Compound & Theory & Remark & Formation energy [eV/atom] \\
\hline
non-crystalline Al0.57B0.21Bi0.13Mg0.09O1.455 & ML-r2SCAN+rVV10 & a learned potential made the glass & -2.80 \\
amorphous Al48Hf29Ti23 oxynitride with 15% N & ML-r2SCAN+rVV10 & a learned potential made the glass & -3.09 \\
non-crystalline Ta0.88Bi0.12O2.38 & ML-r2SCAN+rVV10 & a learned potential made the glass & -2.89 \\
a-Co0.37Ta0.26B0.37 & ML-DFT-r2SCAN & a learned potential made the glass & -0.20 \\
a-Ga$_{50}$Te$_{39}$Se$_{11}$ & ML-r2SCAN+rVV10 & a learned potential made the glass & -0.34 \\
a-Co0.77Ti0.14Zr0.09 & ML-DFT-r2SCAN & a learned potential made the glass & -0.04 \\
amorphous N59Si41 oxynitride with 33% N & ML-r2SCAN+rVV10 & a learned potential made the glass & -1.44 \\
non-crystalline Pb0.21P0.05Te0.1S0.64 & ML-r2SCAN+rVV10 & a learned potential made the glass & -0.14 \\
amorphous Bi oxide & ML-r2SCAN+rVV10 & a learned potential made the glass & -1.26 \\
non-crystalline Si0.61Te0.39 & ML-r2SCAN+rVV10 & a learned potential made the glass & 0.10 \\
amorphous Hf31Si23Ag46 & ML-r2SCAN+rVV10 & a learned potential made the glass & -0.10 \\
non-crystalline Zn0.43Ge0.29Nb0.28O1.71 & ML-r2SCAN+rVV10 & a learned potential made the glass & -2.09 \\
non-crystalline C0.74F0.26 (ρ = 2.110 g/cm³) & ML-r2SCAN+rVV10 & a learned potential made the glass & -0.22 \\
amorphous B71Si29 oxide & ML-r2SCAN+rVV10 & a learned potential made the glass & -2.66 \\
non-crystalline SiAlOxNy (Si:Al = 73:27, O:N = 40:60) & ML-r2SCAN+rVV10 & a learned potential made the glass & -1.82 \\
non-crystalline Ni0.35As0.44C0.21 (ρ = 1.849 g/cm³) & ML-r2SCAN+rVV10 & a learned potential made the glass & 0.17 \\
non-crystalline Si0.46Hf0.39Mg0.1Al0.05O1.875 & ML-r2SCAN+rVV10 & a learned potential made the glass & -3.26 \\
amorphous Zn55In17Sn16Ga12 oxide & ML-r2SCAN+rVV10 & a learned potential made the glass & -1.70 \\
non-crystalline Hf0.76Sc0.16Zr0.08O1.92 & ML-r2SCAN+rVV10 & a learned potential made the glass & -3.74 \\
non-crystalline Al0.52Te0.28Sc0.2O1.64 & ML-r2SCAN+rVV10 & a learned potential made the glass & -2.66 \\
non-crystalline Zr0.62Bi0.26Sr0.07Ta0.05O1.825 & ML-r2SCAN+rVV10 & a learned potential made the glass & -3.06 \\
non-crystalline BSiOxNy (B:Si = 55:45, O:N = 89:11) & ML-r2SCAN+rVV10 & a learned potential made the glass & -2.50 \\
non-crystalline LuAlCaOxNy (Lu:Al:Ca = 68:17:15, O:N = 64:36) & ML-r2SCAN+rVV10 & a learned potential made the glass & -2.77 \\
non-crystalline La0.69Ge0.2Se0.11 & ML-r2SCAN+rVV10 & a learned potential made the glass & -0.73 \\